Estimates, from a fitted model

For each compound: ML-estimated band gap [eV]; ML-estimated Young's modulus [GPa]
I4₁/a RbNa₃TiO₄: 4.39 56
Te₀.₉₅S₀.₀₅: 0.42 40.0
Ag₀.₀₃LiIn₂Cu₀.₉₇Se₄: 1.43 47.7
ErFe₀.₉₅Co₀.₀₅O₃: 2.01 221
P-42₁m Sc₂Ta₃N₇: 1.36 362
Ca₀.₀₆Sr₀.₉₄Zn₂N₂: 1.65 192
P2₁2₁2₁ K₂HgGe₃Se₈: 2.18 26.9
NdHgO3: 2.68 96
Mg₄CdSe₄S: 3.32 45.1
P21/c Ta4Cr2O13: 2.32 248
Na₀.₉₈Li₀.₀₂Zn₄As₃: 0.97 53
Ta14CrO24: 0.40 228
Y₁.₉₇Eu₀.₀₃O₂S: 4.74 170
Cs2Bi2Cl2O3: 3.43 26.8
Sr3Bi4S9: 1.08 63
Ca₂As₀.₆Sb₁.₄Se₅: 1.16 46.4
K₃GaP₂: 1.48 27.3
LiTi₂BiO₆: 3.31 142
Mg₀.₉₅Ca₂.₀₅As₂: 1.75 74
Rb₃BrO: 2.50 26.4
Pt₀.₀₆Pb₀.₉₄O: 1.97 44.2
Na₀.₉₆H₀.₂In₁.₁₈Sb₀.₆₆O₄: 3.48 134
Zn₅B₃S₉Cl: 3.32 64
Cs₃Bi₀.₂₇Sb₁.₇₃Br₉: 2.46 18.2